crystal & symmetry & case & method & remark & result \\
\hline
VSbClO$_{3}$F$_{9}$ & Cc & - & ML-r2SCAN+rVV10 & - & ΔE$_{f}$ -2.02 eV/atom \\
monolayer MoTe2 on Ti(10-10) & - & - & ML-r2SCAN+rVV10 & - & unrelaxed work of separation W$_{sep}$ 1.99 J m⁻² \\
CdMg4S5 & P3m1 & (11-20) surface & ML-r²SCAN & - & ionization energy 6.30 eV \\
amorphous Ag20Ge21Si12Se47 & - & - & ML-r²SCAN & a learned potential made the glass & low-frequency dielectric constant 17.6 \\